Estimates for ideal, clean interfaces

Within ML-r2SCAN+rVV10, cubic V3Sb (110) grown on hexagonal NbAu2 (11-20) is found to have a work of separation of 4.42 J/m².

hexagonal YSi2 (10-11) grown on orthorhombic Ca3VN3 (001) was studied in ML-r2SCAN+rVV10 (remark: this method failed a lab check: work of separation), where its work of separation equals 1.42 J/m².

cubic YSe (100) grown on cubic LaN (100) was studied in ML-r2SCAN+rVV10 (remark: this method failed a lab check: work of separation), where its work of separation equals 0.92 J/m².

Within ML-r2SCAN+rVV10, C2/c Cu6Sn5(001) on P63/mmc Pm(0001) is found to have a work of separation of 2.67 J/m².

Re (0001) on a Si2N2O (010) (sinoite structure) substrate was studied in ML-r2SCAN+rVV10 (remark: this method failed its lab check), where its work of separation equals 2.57 J/m².

R-3m NaRhO2(0001) on P63mc AlN(0001)A was studied in ML-r2SCAN+rVV10, where its work of separation equals 1.49 J/m².

Pbcm PbO(100) on P-3m1 HfS2(0001) was studied in ML-r2SCAN+rVV10, where its work of separation equals 0.29 J/m².

Within ML-r2SCAN+rVV10, Fm-3m Ni(110) on I41/a SrMoO4(001) (remark: this method failed a lab check: work of separation) is found to have a work of separation of 1.24 J/m².

Within ML-r2SCAN+rVV10, hexagonal NiSb (10-10) grown on α-NaFeO2-type KBiS2 (11-20) (remark: this method failed a lab check: work of separation) is found to have a work of separation of 0.44 J/m².

Pt (001) on a TiSi (110) (FeB structure) substrate was studied in ML-r2SCAN+rVV10 (remark: this method has passed no lab check, and failed one on pairs that react), where its work of separation equals 4.73 J/m².

Within ML-r2SCAN+rVV10, CuPd (110) on a B-terminated AlB2 (0001) (aluminium diboride structure) substrate (remark: this method has passed no lab check, and failed one on pairs that react) is found to have a work of separation of 3.29 J/m².

InSe (0001) [P-6m2] grown on trigonal AgScSe2 (0001) was studied in ML-r2SCAN+rVV10, where its work of separation equals 0.6 J/m².

Within ML-r2SCAN+rVV10, hexagonal Nb3S4 (10-10) grown on cubic CoSi2 (111) is found to have a work of separation of 1.91 J/m².

NiAl (110) on a C-terminated W2C (110) (ζ-Fe2N structure) substrate was studied in ML-r2SCAN+rVV10 (remark: this method has passed no lab check, and failed one on pairs that react), where its work of separation equals 2.6 J/m².

Within ML-r2SCAN+rVV10, rhombohedral HgIn (11-20) grown on hexagonal Ti2InN (10-10) is found to have a work of separation of 1.4 J/m².

Within ML-r2SCAN+rVV10, cubic BaMoO3 (110) grown on 1:2 ordered perovskite Ba3MgNb2O9 (11-20) (remark: this method failed a lab check: work of separation) is found to have a work of separation of 2.02 J/m².